Output of a DFT surrogate for known or invented materials.

We ran ML-r²SCAN+rVV10 with HSE06 band edges on orthorhombic RbO(001) contacted by fcc Cu(111) (remark: this method failed a lab check) and found that its φ_Bn is 2.7 eV.